Estimated by a model fitted to DFT

Sodium substituting for hafnium next to a tungsten atom occupying a hafnium site in monoclinic HfO2 was studied in estimated HSE06, where its complex binding energy, Na_Hf(-1) + W_Hf(+2) → Na_Hf–W_Hf(+1) equals 0.75 eV.
Ga on Zr's site next to interstitial C in baddeleyite (ZrO2) was studied in ML-predicted HSE06, where its energy released by the reaction Ga_Zr(-1) + C_i(-2) → Ga_Zr–C_i(-3) equals 0.3 eV.
Interstitial Cr beside Te on the O site in tetragonal SrTiO3 was studied in surrogate HSE06, where its binding energy (positive if they attract) (Te_O(+5) + Cr_i(+3) → Te_O–Cr_i(+8)) equals -0.48 eV.
Within surrogate HSE06, the Te_O-Ga_i complex in β-Ga2O3 is found to have a binding energy of the neutral pair of 0.47 eV.
Within surrogate HSE06, the 1NN complex of one Al atom in place of a host Zr atom with the Cr interstitial in HfZrO4 (Pc) (an ordered alloy) is found to have a binding energy (positive if they attract) (Al_Zr(-1) + Cr_i(-1) → Al_Zr–Cr_i(-2)) of 0.25 eV.
Within ML-HSE06, Si occupying one Al site immediately neighbouring W substituting for Al in α-Al2O3 is found to have a charge-conserving binding energy for Si_Al(+1) + W_Al(0) → Si_Al–W_Al(+1) of 0.13 eV.
Substitutional C on the N sublattice next to a Mn_i interstitial in β-Si3N4 was studied in ML-HSE06, where its complex binding energy with E_F at the valence band's top equals 0.43 eV.
Within ML-HSE06, a single N atom replacing S next to Ge substituting for Mo in 2H-MoS2 (P63/mmc) is found to have an energy lowering upon pairing, Ge_Mo(0) + N_S(-1) → Ge_Mo–N_S(-1) of 0.22 eV.
Within ML-predicted HSE06, the Sr_Si-Li_i pair in sinoite (Si2N2O) is found to have a binding energy (positive if they attract) (Sr_Si(-2) + Li_i(+1) → Sr_Si–Li_i(-1)) of 2.34 eV.
Al on W's site next to a vacancy of W in bulk 2H-WS2 was studied in ML-HSE06, where its binding energy of the complex formed via Al_W(-1) + v_W(0) → Al_W–v_W(-1) equals 1.03 eV.
The 1NN complex of substitutional In on the Ga site with interstitial Cl in wurtzite GaN was studied in surrogate HSE06, where its neutral-state association energy equals 0.13 eV.
Within ML-estimated HSE06, a nearest-neighbor pair of substitutional lithium on the gallium sublattice and iron on the zinc site in crystalline InGaZnO4, with Ga and Zn ordered in rows is found to have a pair binding energy for a Fermi level at the valence band's top of 0.16 eV.
A single Sc atom replacing Al and the Lu_Al substitutional defect on neighbouring sites in wurtzite AlN was studied in ML-HSE06, where its binding energy (positive if they attract) (Fermi level at mid-gap) equals -0.05 eV.
The Al_C-Cd_C pair in diamond was studied in surrogate HSE06, where its fixed-charge binding energy (q = 0) equals 4.14 eV.
Se occupying one P site immediately neighbouring S at a site normally held by P in 3C-GaP was studied in ML-HSE06, where its energy gain upon S_P(+1) + Se_P(+1) + 2 e⁻ → S_P–Se_P(0) equals -0.23 eV.
A P atom occupying a Ga site paired with Se substituting for As in zinc-blende GaAs was studied in estimated HSE06, where its energy released by the reaction P_Ga(0) + Se_As(+1) → P_Ga–Se_As(+1) equals 0.72 eV.
One In atom in an interstitial position and a single Mn interstitial side by side in c-In2O3 was studied in ML-estimated HSE06, where its binding energy (positive if they attract) (In_i(+2) + Mn_i(+1) → In_i–Mn_i(+3)) equals 0.32 eV.
Within ML-predicted HSE06, substitutional Te on the Si site and a vacancy left by a missing C atom side by side in 4H-SiC is found to have a binding energy (attraction positive) for Te_Si(0) + v_C(0) → Te_Si–v_C(0) of 4.19 eV.
Within estimated HSE06, beryllium on the silicon site next to carbon on the oxygen site in α-quartz SiO2 is found to have a binding energy associated with Be_Si(-1) + C_O(0) → Be_Si–C_O(-1) of 2.56 eV.
Within ML-estimated HSE06, Sc on Zn's site next to interstitial K in sphalerite ZnSe is found to have a fixed-charge binding energy (q = +2) of -0.29 eV.
Within surrogate HSE06, the C_O-Si_Zn pair in wurtzite ZnO is found to have a complex binding energy with E_F at mid-gap of 0.95 eV.
C occupying one Si site with the Li_Si substitutional defect as its nearest neighbour in silicon was studied in surrogate HSE06, where its energy released by the reaction C_Si(0) + Li_Si(+1) → C_Si–Li_Si(+1) equals 0.86 eV.
Re replacing a Si atom next to the Si vacancy in hafnon (HfSiO4) was studied in ML-estimated HSE06, where its fixed-charge binding energy (q = +3) equals 0.09 eV.
The Si_Y substitutional defect as a nearest neighbour of one Ag atom in place of a host Y atom in bixbyite Y2O3 was studied in estimated HSE06, where its binding energy (positive if they attract) (Ag_Y(-2) + Si_Y(-1) → Ag_Y–Si_Y(-3)) equals 0.13 eV.